Machine-learning estimates (not simulated directly).

Formula; Symmetry; Method; Conduction-band spin-splitting coefficient α [eV Å]
hexagonal BCd3O3P; No. 194; ML-r2SCAN with spin–orbit coupling; 0.000
triclinic Cs2Mo2O13U2; No. 2; ML-r2SCAN with spin–orbit coupling; 0.000
monoclinic Cl4Fr; No. 10; ML-r2SCAN with spin–orbit coupling; 0.000
triclinic Ag2Li4S3; No. 1; ML-r2SCAN with spin–orbit coupling; 0.074